At the ML-DFT-HSE06 level, Ni2As2S6 [C2/m] shows a refractive index of 2.77. At the ML-r²SCAN+U and HSE06 level, NaMo2(AsO4)3 [C2, no. 5] shows a refractive index of 1.89. At the ML-r²SCAN+U and HSE06 level, Sr8LaCu2MoO18 [R3c, no. 161] shows a refractive index of 2.20. According to ML-r²SCAN, of the electrons alone, at long wavelengths, La(SO4)(OH) [P21/c] has a refractive index of 1.75. At the ML-r²SCAN, of the electrons alone, at long wavelengths level, erbium titanate (Er2Ti2O7) [Fd-3m, no. 227] shows a refractive index of 2.30. At the ML-DFT-HSE06 level, BeB5O7Cl3 [Cmc2_1, no. 36] shows a refractive index of 1.564. At the ML-DFT-r2SCAN level, NaBa2AmO6 [Fm-3m, no. 225] shows a refractive index of 2.03. At the ML-DFT-HSE06 level, NdGeO4 [C2/c, no. 15] shows a refractive index of 1.93. At the ML-DFT-HSE06 level, Ba3Fe3NbGe2O14 [P4mm] shows a refractive index of 1.94. According to ML-r²SCAN+U and HSE06, CeHfO4 [P2_1/c, no. 14] has a refractive index of 2.19. According to ML-r²SCAN, of the electrons alone, at long wavelengths, barium lutetium tantalate (Ba2LuTaO6) [P2_1/c, no. 14] has a refractive index of 2.08. According to ML-B3LYP, of the electrons alone, at long wavelengths, SrCa5Be3Cd9S18 [I4_1md, no. 109] has a refractive index of 2.22. At the ML-DFT-HSE06 level, CaFeN3 [C2/m, no. 12] shows a refractive index of 2.76. At the ML-HSE06, of the electrons alone, at long wavelengths level, NaBTi2Si2O10 [C2, no. 5] shows a refractive index of 1.88. According to ML-DFT-r2SCAN, SrCs2TiF8 [Cmm2] has a refractive index of 1.496. According to ML-DFT-HSE06, CdFe2OS2 [Pmmn, no. 59] has a refractive index of 2.54.